Machine-learning estimates for real and hypothetical materials (not first-principles results).

Rh₁₆Pd₃IrV₄ (P4/mmm) / ML-r²SCAN / plasma frequency: 4.9 eV